Surrogate-model predictions for materials that may not exist

Q: What does ML-r2SCAN+rVV10 with HSE06 band edges give for Ta3N5(001) (Cmcm) contacted by NiSi2(110) (Fm-3m) (remark: this method failed a lab check)?
A: The electron barrier is 0.36 eV.

Q: What does ML-r2SCAN+rVV10 with HSE06 band edges give for P-3m1 NiTe2(0001) on F-43m ZnSe(110) (remark: this method failed a lab check)?
A: The electron barrier is 1.05 eV.

Q: What does ML-r2SCAN+rVV10 with HSE06 band edges give for ZrGeTe4(010) (Cmc2_1) contacted by TaN(10-11) (P-6m2) (remark: this method failed a lab check)?
A: The electron barrier is 0.25 eV.

Q: What does ML-r2SCAN+rVV10 with HSE06 band edges give for AlInN2(100) (Pmc2_1) [wurtzite (11-20)] contacted by C(0001) (P6_3/mmc) (remark: this method failed a lab check)?
A: The electron barrier is 1.41 eV.

Task: estimate the ML-r2SCAN+rVV10 with HSE06 band edges result for GaN(11-20) (P6_3mc) contacted by Ti5Al2C3(0001) (R-3m) (remark: this method failed a lab check).
Answer: electron barrier 0.73 eV

Q: What does ML-r2SCAN+rVV10 with HSE06 band edges give for SrTiO3(110) (Pm-3m) contacted by Pd20Te7(10-11) (R-3) (remark: this method failed a lab check)?
A: The electron barrier is 0.49 eV.

Q: What does ML-r2SCAN+rVV10 with HSE06 band edges give for SrTiO3(100) (Pm-3m) contacted by LaZn(100) (Pm-3m) (remark: this method failed a lab check)?
A: The electron barrier is 0.08 eV.

Task: estimate the ML-r2SCAN+rVV10 with HSE06 band edges result for P42/mnm TaO2(110) on I4/mmm Tl2HgSe2(001) (remark: this method failed a lab check).
Answer: electron barrier -0.02 eV

Task: estimate the ML-r2SCAN+rVV10 with HSE06 band edges result for BiInO3(110) (Pna2_1) contacted by PtCoO2(0001) (R-3m) (remark: this method failed a lab check).
Answer: electron barrier 2.25 eV

Q: What does ML-r2SCAN+rVV10 with HSE06 band edges give for ZnPtCl6(01-12) (R-3) contacted by Ni3Si(110) (Pm-3m) (remark: this method failed a lab check)?
A: The electron barrier is 0.72 eV.

Q: What does ML-r2SCAN+rVV10 with HSE06 band edges give for Fm-3m Ag(111) on I41/amd ScVO4(101) (remark: this method failed a lab check)?
A: The electron barrier is 0.63 eV.

Task: estimate the ML-r2SCAN+rVV10 with HSE06 band edges result for Zn2SnO4(010) (Imma) [spinel (110)] contacted by NbN(100) (Fm-3m) (remark: this method failed a lab check).
Answer: electron barrier 0.01 eV

Task: estimate the ML-r2SCAN+rVV10 with HSE06 band edges result for Pmmn Cu3Sn(001) on R-3m RbLuSe2(11-20), fit 2 (remark: this method failed a lab check).
Answer: electron barrier 1.16 eV

Q: What does ML-r2SCAN+rVV10 with HSE06 band edges give for LiNbO2(0001) (P6_3/mmc) contacted by ThTe(110) (Pm-3m) (remark: this method failed a lab check)?
A: The electron barrier is 1.51 eV.

Task: estimate the ML-r2SCAN+rVV10 with HSE06 band edges result for LaInO3(100) (Pnma) contacted by HfB2(11-20) (P6/mmm) (remark: this method failed a lab check).
Answer: electron barrier 1.02 eV

Q: What does ML-r2SCAN+rVV10 with HSE06 band edges give for CuAlO2(11-20) (R-3m) contacted by Sc2C(0001) (P-3m1) (remark: this method failed a lab check)?
A: The electron barrier is 1.21 eV.